Output of a DFT surrogate for materials that may not exist (not first-principles results).

In/4H-SiC(000-1) Schottky contact by ML-r2SCAN with HSE06 band edges (remark: this method failed a lab check) => barrier height ΦBn 2.61 eV
orthorhombic YGe(111) on a h-YInO3(10-10) substrate by ML-r2SCAN+rVV10 with HSE06 band edges (remark: this method failed a lab check) => barrier height ΦBn 0.13 eV
In0.1875Ga0.8125As0.3125Sb0.6875–GaSb heterointerface, (001) orientation, at the in-plane lattice constant of GaSb by ML-HSE06 + spin-orbit coupling (remark: this method failed a lab check) => conduction band offset of GaSb with respect to In0.1875Ga0.8125As0.3125Sb0.6875 0.39 eV
monolayer MoTe2 on Al(100) by ML-r2SCAN+rVV10 with HSE06 band edges (remark: this method failed a lab check) => barrier height ΦBn 0.63 eV
Tl2Cu2TiTe4 (P1, triclinic) by ML-r2SCAN+rVV10 => K0 30.1 GPa
P63/mmc SrIn2P2(0001) on Fm-3m ThO2(111) by ML-r2SCAN+rVV10 with HSE06 band edges => valence band offset of SrIn2P2 with respect to ThO2 3.40 eV
fcc Pd(111) on a cubic Mg2Sn(111) substrate by ML-r2SCAN+rVV10 with HSE06 band edges (remark: this method failed a lab check) => barrier height ΦBn 0.05 eV
KVTeO6 (Ima2), K and Te on each other's sites, charge: 0 by ML-r2SCAN+U => swap energy ΔE_swap for two nearby atoms 5.26 eV
amorphous Si44Nb33Al23 oxide by ML-DFT-r2SCAN (remark: a learned potential made the glass) => static relative permittivity εr 7.7
Mo3Re/HfSiO4, with 2 O/nm² at the interface by ML-DFT-r2SCAN (remark: a learned potential made the glass; this method failed a lab check) => Φm,eff 4.35 eV
Si1−xGex (x = 0.15625)–In0.6875Ga0.3125As0.5P0.5 heterointerface, (001) orientation, at the in-plane lattice constant of Si0.625Ge0.375 by ML-HSE06 + spin-orbit coupling (remark: this method failed a lab check) => valence band offset of Si0.84375Ge0.15625 with respect to In0.6875Ga0.3125As0.5P0.5 -0.22 eV
P-31m CdAs2O6(10-10) on Amm2 BaTiO3(100) by ML-r2SCAN+rVV10 with HSE06 band edges => valence band offset of CdAs2O6 with respect to BaTiO3 -1.90 eV
RbVO2(SO4)·H2O (P212121, orthorhombic) by ML-DFT-HSE06 => predicted band-gap energy 3.67 eV
MnSi/diamond(111) Schottky contact by ML-r2SCAN with HSE06 band edges (remark: this method failed a lab check) => barrier height ΦBn 4.28 eV
KAl(SO4)2 (P-3m1), (10-10) surface, from the bulk band edges by ML-DFT-HSE06 => VBM depth below vacuum 9.88 eV
MoAu4 (R-3m, rhombohedral) by ML-DFT-r2SCAN => formation energy from the elements 0.09 eV/atom
glassy Si0.47Sc0.32Y0.21Ox by ML-DFT-r2SCAN (remark: a learned potential made the glass) => predicted band gap including tail states 4.44 eV
C15H21NO3 (P21) by ML-r2SCAN+rVV10 => average electron effective mass 8.0 m_0
cubic Ir(111) on a cubic NdSe(100) substrate by ML-r2SCAN+rVV10 (remark: this method failed a lab check) => W_sep 2.82 J/m2
shandite Co3InSnS2, As atom occupying a S lattice site, in the growth regime where the defect forms most readily by ML-r2SCAN with HSE06 band edges (remark: further charges may be stable) => ΔHf (EF = E_VBM + Eg/2) 0.60 eV
Ca2Be (Pnma, orthorhombic), (2 0 1) surface by ML-DFT-PBEsol => surface energy per unit area 0.59 J/m2
GaCl2 (Pnna), (100) surface, from the bulk band edges by ML-r2SCAN+rVV10 => VBM depth below vacuum 7.17 eV
PoO2 (Fm-3m), Cl on O's site by ML-DFT-HSE06 (remark: further charges may be stable) => (1+/0) CTL above the VBM 2.61 eV
Cu3VTe4 (I-4c2), at 300 K by ML-r2SCAN+rVV10 => lattice thermal conductivity κl in the absence of isotopic disorder 6.1 W/mK
Pm-3n Nb3Sn(100) on Cmce Bi2TeO6(010) by ML-r2SCAN+rVV10 with HSE06 band edges (remark: this method failed a lab check) => barrier height ΦBn 0.20 eV
Rb6PdCu2 (R-3m, rhombohedral) by ML-DFT-r2SCAN => predicted band-gap energy 0.00 eV
Ir(110) contact to WSSe monolayer (S side down) by ML-r2SCAN+rVV10 => unrelaxed work of separation W_sep 1.72 J/m2
glassy Ge–Si–Sb–Se (22 at.% Ge, 14 at.% Si, 15 at.% Sb and 49 at.% Se) by ML-r2SCAN+rVV10 (remark: a learned potential made the glass) => modulus of elasticity in tension 23.4 GPa
Zr0.8Al0.2O1.38N0.35/4H-SiC heterojunction by ML-r2SCAN with hybrid band edges (remark: a learned potential made the glass; this method failed a lab check) => conduction band offset of Zr0.8Al0.2O1.38N0.35 with respect to 4H-SiC 0.00 eV
Ti6SiC4 (P63/mmc, hexagonal) by ML-DFT-PBEsol => shear modulus of elasticity 136 GPa
InxGa1−xSb (x = 0.125)–InxAl1−xP (x = 0.625) heterointerface, (001) orientation, at the in-plane lattice constant of In0.875Al0.125As by ML-HSE06 + spin-orbit coupling (remark: this method failed a lab check) => valence band offset of In0.125Ga0.875Sb with respect to In0.625Al0.375P 1.09 eV
IrIn (Pnma), (010) surface by ML-DFT-r2SCAN => surface energy per unit area 1.30 J/m2